Q: What does ML-r2SCAN+rVV10 give for CsAgSe2 (C2/m)?
A: The ΔHf is -0.62 eV per atom.

Task: estimate the ML-DFT-r2SCAN result for Re3W deposited on ZrO2, with 4.5 interfacial O atoms per nm² (remark: a learned potential made the glass).
Answer: unrelaxed W_sep 3.04 J m⁻²

Q: What does ML-DFT-r2SCAN give for the barium molybdenum oxide Ba3MoO6 (R-3)?
A: The isotropic average of the lattice thermal conductivity tensor at room temperature without isotopic disorder (phonon Boltzmann equation, r2SCAN meta-GGA) is 2.66 W m⁻¹ K⁻¹.

Q: What does ML-DFT-r2SCAN give for the (010) surface of barium copper oxide BaCuO2 (Cmcm)?
A: The surface energy γ is 0.57 J m⁻².

Q: What does ML-r2SCAN with HSE06's shift give for amorphous P42Hf33Al17Zr8 oxide (remark: a learned potential made the glass; this method failed a lab check)?
A: The predicted Tauc gap is 5.98 eV.

Task: estimate the ML-DFT-r2SCAN result for a dilute Se solute in Cr (Im-3m).
Answer: solution energy E_sol (elemental solute reference) 1.61 eV

Q: What does ML-DFT-r2SCAN give for PdAu8Zn2 (C2/m)?
A: The average linear thermal expansion coefficient at room temperature is 17.9 ×10⁻⁶ K⁻¹.

Q: What does ML-r2SCAN+rVV10 give for the rubidium lead lanthanum chloride RbPbLaCl6 (P-31c)?
A: The effective mass of holes is 16.0 mₑ.

Q: What does ML-DD-RSH-CAM give for a Li-for-Be substitution (Li_Be) in BeGeAsP (I212121) (remark: further charges may be stable)?
A: The acceptor level (0/-) above Ev is 0.02 eV.

Task: estimate the ML-r2SCAN+rVV10 result for amorphous As11Te14S75 (remark: a learned potential made the glass).
Answer: mass density (ρ) 2.96 g/cm³

Task: estimate the ML-r2SCAN+D3 result for melt-quenched amorphous S-Ge-Se-Sb (30 at.% Ge, 17 at.% Se and 9 at.% Sb, balance S) (remark: a learned potential made the glass).
Answer: formation energy per atom (ΔEf) -0.23 eV per atom

Task: estimate the ML-DFT-HSE06 result for the cesium indium molybdenum fluoride CsIn2MoF8 (P-1).
Answer: high-frequency dielectric constant 2.74

Task: estimate the ML-DFT-r2SCAN result for Pb3Y2Sn3S12 (Pmc21).
Answer: ΔHf -1.01 eV per atom

Q: What does an ML model of the study of a defect (r2SCAN, against HSE06's band edges) give for a N-for-O substitution (N_O) in lead aluminum niobium oxide Pb2AlNbO6 (Fm-3m) (remark: further charges may be stable)?
A: The defect formation energy (DFE) with EF at the center of the band gap, under defect-favoring growth conditions is 2.57 eV.

Q: What does ML-DFT-PBEsol give for CeCr2Si2C (P4/mmm)?
A: The predicted VBM–CBM gap is 0.00 eV.

Q: What does ML-DFT-HSE06 give for a C-for-N substitution (C_N) in ordered In0.25Ga0.75N (P3m1) (remark: further charges may be stable)?
A: The acceptor level (0/-) above Ev is 0.51 eV.

Q: What does ML-r2SCAN+rVV10 give for melt-quenched amorphous SiHfON (21.8 at.% Si, 15.8 at.% Hf, 36.8 at.% O and 25.6 at.% N) (remark: a learned potential made the glass)?
A: The Young's modulus is 141 GPa.

Q: What does ML-DFT-r2SCAN give for the iron cobalt gallium telluride Fe2Co2GaTe (P-6)?
A: The intrinsic resistivity at 300 K is 45.5 uOhm cm.

Q: What does ML-DFT-PBEsol give for the nickel silicide Ni3Si4 (Pnma)?
A: The intrinsic resistivity at 300 K is 13.0 uOhm cm.

Task: estimate the ML-DFT-r2SCAN result for a neutral Ga vacancy in Rh2SbGa (Fm-3m) (Ga-rich).
Answer: ΔEf -0.06 eV

Task: estimate the ML-r2SCAN+D3 result for melt-quenched amorphous Te-As (34 at.% As, balance Te) (remark: a learned potential made the glass).
Answer: formation energy per atom (ΔEf) 0.12 eV per atom

Q: What does ML-r2SCAN+U give for SnNi(CO3)2 (P-1)?
A: The G is 37.7 GPa.

Task: estimate the ML-r2SCAN+rVV10 result for Se15H10KNbO5 (P21).
Answer: effective mass of holes 4.8 mₑ

Q: What does ML-DFT-r2SCAN give for a dilute solid solution of ruthenium in Ti (P63/mmc)?
A: The solution energy E_sol (elemental solute reference) is -0.23 eV.